Surrogate-model predictions

According to ML-r2SCAN+rVV10, Pnma BaCl2(001) grown on F-43m BeTe(111)B has a work of separation of 0.58 J/m².
At the ML-r2SCAN+rVV10 level, Cmcm CaTi2O4(001) grown on P6_3mc MgTe(10-10) (remark: this method failed a lab check: work of separation) shows a work of separation of 0.95 J/m².
According to ML-r2SCAN+rVV10, P4/mbm Hf3Si2(111) grown on R-3m RbTmS2(10-11) (remark: this method failed a lab check: work of separation) has a work of separation of 1.68 J/m².
At the ML-r2SCAN+rVV10 level, P4_2/mnm MoO2(100) grown on P6_3/mmc Hf(0001) shows a work of separation of 4.22 J/m².
At the ML-r2SCAN+rVV10 level, P-3m1 La2O2Se(01-11) grown on Pm-3m SrTiO3(110) shows a work of separation of 1.21 J/m².
According to ML-r2SCAN+rVV10, Fm-3m Pd(111) on Ia-3 In2O3(100) (remark: this method failed a lab check: work of separation) has a work of separation of 1.75 J/m².
At the ML-r2SCAN+rVV10 level, I4/mcm Ta2Si(112) on P6/mmm YCo5(0001) shows a work of separation of 5.52 J/m².
At the ML-r2SCAN+rVV10 level, Pm-3m ThTe(111) grown on Fm-3m K2SiF6(111) (remark: this method failed a lab check: work of separation) shows a work of separation of 0.71 J/m².
According to ML-r2SCAN+rVV10, R-3m RbErS2(10-14) grown on R-3m RbTmO2(10-14) has a work of separation of 0.7 J/m².
According to ML-r2SCAN+rVV10, Pnma Sb2Se3(100) grown on I-42d CuInSe2(110) has a work of separation of 0.32 J/m².
According to ML-r2SCAN+rVV10, Ibam V6Si5(010) grown on Fm-3m Th(100) has a work of separation of 3.02 J/m².
According to ML-r2SCAN+rVV10, Fd-3m NdPt2(100) grown on Pnma Sr2Sn(001) (remark: this method failed a lab check: work of separation) has a work of separation of 1.84 J/m².
According to ML-r2SCAN+rVV10, P6_3/mcm Sc5Ge3(10-10) grown on Pm-3m ScAl3(100) has a work of separation of 2.48 J/m².
At the ML-r2SCAN+rVV10 level, Pm-3m FeRh(110) grown on Fm-3m CdF2(111) (remark: this method failed a lab check: work of separation) shows a work of separation of 1.24 J/m².
According to ML-r2SCAN+rVV10, P6_322 Ni3N(11-21) grown on P2_1/m ZrS3(001) (remark: this method failed a lab check: work of separation) has a work of separation of 1.31 J/m².
According to ML-r2SCAN+rVV10, I4/mcm Mo5Si3(110) grown on P2_13 PdGa(110) has a work of separation of 3.57 J/m².
According to ML-r2SCAN+rVV10, I4/mcm Ta2Si(101) grown on I-42m Cu2ZnGeSe4(101) (remark: this method failed a lab check: work of separation) has a work of separation of 2.43 J/m².
At the ML-r2SCAN+rVV10 level, P-3m1 SrMg2Sb2(0001) grown on F-43m LiAlSi(110) shows a work of separation of 0.9 J/m².
According to ML-r2SCAN+rVV10, Fm-3m Co(100) on P21/m ZrS3(001) (remark: this method failed a lab check: work of separation) has a work of separation of 2.1 J/m².
At the ML-r2SCAN+rVV10 level, Im-3m Nb(110) grown on P4/mbm Hf3Si2(100) shows a work of separation of 3.8 J/m².
At the ML-r2SCAN+rVV10 level, I-42d MgGeP2(101) grown on Ibam Na3AgO2(110) shows a work of separation of 1.56 J/m².
According to ML-r2SCAN+rVV10, P4/mmm MnIr(110) grown on Pbam Y4C5(100) has a work of separation of 2.43 J/m².
At the ML-r2SCAN+rVV10 level, Im-3m Mo(110) grown on I-42m Cu2CdGeTe4(001) (remark: this method failed a lab check: work of separation) shows a work of separation of 2.55 J/m².
At the ML-r2SCAN+rVV10 level, Fm-3m VN(100) grown on Fd-3m LaMg2(100) shows a work of separation of 1.63 J/m².
At the ML-r2SCAN+rVV10 level, P4_2/mnm CoF2(100) grown on R-3m AgScO2(01-12) shows a work of separation of 1.02 J/m².
At the ML-r2SCAN+rVV10 level, Fd-3m YPt2(111) grown on Fd-3m LaMg2(111) shows a work of separation of 3.26 J/m².
According to ML-r2SCAN+rVV10, Imm2 Cu2SnTe3(101) grown on Fm-3m InTe(111) has a work of separation of 0.81 J/m².
At the ML-r2SCAN+rVV10 level, Ru(0001) on top of LiF(110) (remark: this method failed a lab check: a work of adhesion's change between two substrates) shows a work of separation of 0.68 J/m².
At the ML-r2SCAN+rVV10 level, C2/m TaSb2(10-1) grown on I4/mcm Mo5Si3(110) shows a work of separation of 2.17 J/m².
At the ML-r2SCAN+rVV10 level, Pm-3m Ti3AlC(110) grown on P2_1/m HfS3(001) (remark: this method failed a lab check: work of separation) shows a work of separation of 4.02 J/m².
According to ML-r2SCAN+rVV10, P6_3/mcm Ta5N6(10-10) grown on Pm-3m HoMg(100) has a work of separation of 4.47 J/m².
According to ML-r2SCAN+rVV10, Pm-3m TmAu(110) grown on I4/mcm Ni2B(110) has a work of separation of 3.6 J/m².